Provenance: each value below was estimated by a machine-learned model emulating the named method, and none was calculated or measured. Some random noise has been added.

The ML-r2SCAN+rVV10 value of the interfacial work of separation for an interface holding 0.81 ML of sulfur between Ag(111) and Si-terminated V₃Si(111) (A15 structure) (remark: this method has passed no lab check, and failed one on pairs that react) is 0.77 J/m2.
If ML-hybrid DFT (HSE06) is used for the vacancy–Au complex (VZr–AuSi) in ZrSiO₄ (I4₁/amd), the resulting complex binding energy (positive if bound) for neutral pair from neutral constituents is about 2.9 eV.
The ML-hybrid DFT (HSE06) prediction for the binding energy E_b for neutral defects (energy released on pairing) of Pt on Si's site next to interstitial Na in diamond cubic Si (Fd-3m) is about 1.18 eV.
Going by ML-hybrid DFT (HSE06), the interstitial detachment energy (cost of moving the added interstitial far from the cluster, all species neutral) for an interstitial hafnium atom added to a single SnV defect in diamond-cubic germanium should be 2.6 eV.
Going by ML-hybrid DFT (HSE06), the pair binding energy (neutral defects, positive means attraction) for a Nb–Hf defect pair (Nb(i)–Hf(i)) in sinoite (disilicon dinitride oxide) should be about 1.6 eV.
System: one magnesium atom in place of a host Si atom where Sr (fcc) meets Si(110) (remark: an idealized interface); functional: ML-DFT (r2SCAN); best-site segregation energy: -3.3 eV.
Using ML-DFT (r2SCAN), we find that the film-substrate work of separation (including relaxation, with the impurity remaining on the surface where it is more stable) for the Nb(110)-on-MgF₂(101) (rutile structure) interface carrying phosphorus impurities at 8.5e14 cm⁻² (remark: not checked against measurements) is 0.0 J/m2.
The ML-hybrid DFT (HSE06) binding energy (positive if they attract) (between neutral defects) for Bi on Ge's site next to interstitial Zr in zinc-blende SiGe (F-43m, an ordered alloy) is 0.42 eV.
The ML-hybrid DFT (HSE06) result for the binding energy (positive if bound) for neutral pair from neutral constituents of a sulfur–cobalt defect pair (S_i–Co_Zn) in cubic zinc sulphide is 3.1 eV.
[ML-hybrid DFT (HSE06)] The incremental binding energy (separate cluster and interstitial minus the combined complex, all neutral) for a vacancy whose nearest neighbours include two Se in germanium after capturing the Mn_i defect is about 2.7 eV.
With ML-hybrid DFT (HSE06), the total cluster binding energy for a vacancy with one Mg and two P on neighbouring lattice sites in diamond cubic Si (Fd-3m) (remark: all defects neutral) is 6.21 eV.
Modelling vanadium at an interstitial site at the Os/Ge(110) interface (remark: an idealized interface) with ML-DFT (r2SCAN), one finds that the interfacial segregation energy is -3.1 eV.
This section concerns an interstitial platinum atom at the buried interface of Gd₃Si₅-covered Ge(100) (remark: an idealized interface), whose dopant segregation energy (best interface site relative to the semiconductor interior, negative if the interface is preferred) in ML-DFT (r2SCAN) is -3.69 eV.
ML-hybrid DFT (HSE06) puts the complex binding energy (neutral defects, positive = bound) for In on Si's site next to interstitial S in diamond cubic Si (Fd-3m) at 0.4 eV.
Based on ML-hybrid DFT (HSE06), the full dissociation energy (cost of separating the cluster into a vacancy and individual dopants, all neutral) for a complex of one vacancy and two As and one S on adjoining lattice sites in Ge is estimated at about 5.5 eV.
